Q: What does ML-r2SCAN+rVV10 give for KMg2InSe4S (Imm2)?
A: The phonon free energy at 298 K is -33 meV/atom.

Q: What does ML-r²SCAN give for a (101)-oriented surface of BrErO3Se (Pnma) (remark: 4f levels left out)?
A: The estimated band gap at the surface is 3.91 eV.

Task: estimate the ML-r²SCAN result for Ag2AlLa4Zn (R-3m).
Answer: universal elastic anisotropy (A_U) 1.22

Task: estimate the ML-r2SCAN+rVV10 result for ordered NaSr0.125Ca0.875Bi (P-62m).
Answer: total magnetic moment per atom 0.000 μB/atom

Task: estimate the ML-r2SCAN+rVV10 result for β-HfIN.
Answer: phonon free energy at 200 K 28.3 meV/atom

Task: estimate the ML-r²SCAN result for Al2F16Ni2Ra3 (P3m1).
Answer: estimated slope of E_g versus the natural logarithm of volume -0.70 eV

Q: What does ML-r2SCAN+U and HSE06 give for FeO3Y (Pnma)?
A: The refraction index is 2.23.

Q: What does ML-r²SCAN give for In2O2Zn (P-3m1)?
A: The solar energy absorption of an opaque layer is 53.3 %.

Task: estimate the ML-r²SCAN result for Zr3Cr18IrRh2 (P4/mmm).
Answer: reflectivity at 550 nm 55.0 %

Q: What does ML-r2SCAN+rVV10 give for RuAl(110) deposited on Ta-terminated Ta2N(0001)?
A: The interface distance d_int is 2.21 angstrom.

Task: estimate the ML-r²SCAN result for ZnGa5 (I4/mmm).
Answer: imaginary part of the interband dielectric function at 3 eV 4.98

Q: What does ML-r2SCAN+rVV10 shifted to the HSE06 gap give for ordered Al0.5Ga0.5As1.5P1.5 (R3m)?
A: The c-axis refractive index at 589 nm is 3.75.